Surrogate-model predictions for known or invented materials (not simulated directly)

| formula | space group | theory | bulk over shear modulus |
|---|---|---|---|
| ordered Mg$_{1.5}$Zn$_{4.5}$Ag | Immm, no. 71 | ML-DFT-r2SCAN | 2.40 |
| Y$_{4}$PdGa$_{3}$ | Imm2, no. 44 | ML-DFT-r2SCAN | 2.08 |
| Nb$_{3}$Ca$_{4}$ | P4/mnc, no. 128 | ML-DFT-r2SCAN | 1.79 |
| Nd$_{8}$Mg$_{3}$Ni$_{8}$Sn | P4/mbm, no. 127 | ML-DFT-r2SCAN | 2.69 |
| BaLaSe2 | R-3m | ML-r²SCAN+rVV10 | 1.84 |
| V$_{2}$CuZn | Pmma, no. 51 | ML-DFT-r2SCAN | 2.61 |
| Nd3Ga5O12 | I4mm | ML-DFT-r2SCAN | 2.26 |
| WMoSe2O2 | P-6m2 | ML-r²SCAN+rVV10 | 1.57 |
| V$_{4}$W$_{3}$Pt | P4/mmm, no. 123 | ML-DFT-r2SCAN | 2.50 |
| VNi | Pm$\bar{3}$m, no. 221 | ML-DFT-r2SCAN | 3.18 |
| Sr2LaMgIr2Pd2 | P21/m | ML-DFT-r2SCAN | 2.77 |
| Ba$_{7}$Pt(InO$_{3}$)$_{6}$ | R$\bar{3}$, no. 148 | ML-DFT-r2SCAN | 2.23 |